A fitted model's guesses for materials that may not exist (not first-principles results)

Formula & Space group & System & Functional & Work function [eV] \\
\hline
A15 BiNb3(1 1 0) slab & - & - & ML-DFT (r2SCAN) & 4.13 \\
PbSnPt4Y2(1 0 0) slab & I4mm & - & ML-DFT-PBEsol & 3.94 \\
AgZn2LiP(1 0 0) slab & Cmcm & - & ML-DFT (LDA) & 4.29 \\
Pd7Sb3 & C2/m & (11-2) surface & ML-DFT (r2SCAN) & 4.70 \\
Y16AlSi31 & Fmm2 & (112) surface & ML-DFT (r2SCAN) & 3.93 \\
V6Fe2In & Immm & (121) surface & ML-DFT (r2SCAN) & 4.09 \\
BaZnFe & P63/mmc & (10-14) surface & ML-DFT (r2SCAN) & 2.57 \\
Ga2Ni3Ca(0001) slab & P6/mmm & - & ML-DFT (r2SCAN) & 3.98 \\
ZrC(0 0 1) slab & Pnma & - & ML-DFT (r2SCAN) & 3.62 \\
Sn4Ir4YSrBa(0 1 0) slab & Cmmm & - & ML-DFT (r2SCAN) & 1.98 \\
Ca3In5 & Cmcm & (111) surface & ML-DFT (r2SCAN) & 3.33 \\
GaMnRu2(1 1 0) slab & Fm-3m & - & ML-DFT (r2SCAN) & 4.63 \\
IrHf2N(0 1 2) slab & P2_1/m & - & ML-DFT (r2SCAN) & 3.89 \\
VOsTe3(0 0 1) slab & P2_1/m & - & ML-r²SCAN+rVV10 & 4.65 \\
GaCuW(1 0 3) slab & Pnma & - & ML-DFT (r2SCAN) & 4.67 \\
RhMo4B4(1 1 3) slab & P-4m2 & - & ML-DFT (r2SCAN) & 4.74 \\
Au6Pd2Mg(1 1 0) slab & P4_2/mnm & - & ML-DFT (r2SCAN) & 4.91 \\
Bi4Pb3Al3(2-1-13) slab & R-3 & - & ML-r²SCAN+rVV10 & 4.07 \\
PdAlSi(0 0 1) slab & P2_1/c & - & ML-DFT (r2SCAN) & 4.55 \\
Sn4PdLi(2 1 0) slab & I4/mcm & - & ML-DFT (r2SCAN) & 4.01 \\
Zr5As3O & P63/mcm & (0001) surface & ML-DFT-PBEsol & 3.18 \\
ReNb2B2(2 0 1) slab & P4/mbm & - & ML-DFT (r2SCAN) & 4.54 \\
CoLiC4(2 1 1) slab & Pbam & - & ML-DFT (r2SCAN) & 4.14 \\
Ag3Sn & Pmmn & (100) surface & ML-DFT (r2SCAN) & 4.49 \\